{"formula": "Ba4 Ir1 Sr1", "sg": "C2/c", "xc": "ML-r2SCAN meta-GGA", "formation energy per atom [eV/atom]": -0.14}
{"formula": "H9 K1 Mg3 Rb2", "sg": "P6_3/mmc", "xc": "ML-r2SCAN meta-GGA", "hole effective mass [mₑ]": 1.23}
{"formula": "Li14 Mn3 Zr2", "sg": "R-3m", "xc": "ML-r2SCAN meta-GGA", "modulus of rigidity (G) [GPa]": 14.8}
{"formula": "triclinic In4Sn3O12(001) with an orthorhombic Sc2S3(001) overlayer", "xc": "ML-r2SCAN+rVV10", "remark": "this method failed a lab check", "work per unit area to separate the interface into two free surfaces [J/m^2]": 1.34}
{"formula": "Lu2 Pb1 Se4", "sg": "I-42d", "case": "(110) facet", "xc": "ML-r2SCAN+rVV10", "surface energy σ [J/m^2]": 0.67}
{"formula": "C1 Ho6 Tl2", "sg": "Fm-3m", "case": "(331) facet", "xc": "ML-r2SCAN meta-GGA", "electron work function [eV]": 3.33}
{"formula": "Ga1 Na1 O3 Sr1", "sg": "Cc", "case": "(13-3) facet", "xc": "ML-r2SCAN meta-GGA", "surface energy σ [J/m^2]": 0.99}
{"formula": "Sc4AsP2", "sg": "Cmcm", "xc": "ML-r2SCAN meta-GGA", "intrinsic resistivity at 300 K [micro-ohm cm]": 69}